1. amorphous B42Hf30P28: ML-r2SCAN (remark: a learned potential made the glass) formation energy -0.57 eV/atom
2. amorphous Fe<sub>71</sub>Mo<sub>19</sub>B<sub>10</sub>: ML-r2SCAN (remark: a learned potential made the glass) formation energy 0.18 eV/atom
3. amorphous Ir53Te28Ta14Hf5 oxide: ML-r2SCAN+rVV10 (remark: a learned potential made the glass) formation energy -1.70 eV/atom
4. amorphous Ta<sub>74</sub>N<sub>15</sub>H<sub>11</sub> (ρ = 2.596 g/cm³): ML-r2SCAN+rVV10 (remark: a learned potential made the glass) formation energy -0.07 eV/atom